# Predictions of a model fitted to DFT for known or invented materials

formula, space group, case, functional, remark, "formation energy of the defect with the Fermi level at mid-gap, under growth conditions that favour it [eV]"
Sr3SnSe4, Cmmm, Te on Se's site, "an ML model of the study of a defect (r²SCAN+rVV10, against HSE06's band edges, with one trapped carrier's self-interaction removed)", further charges may be stable, 0.28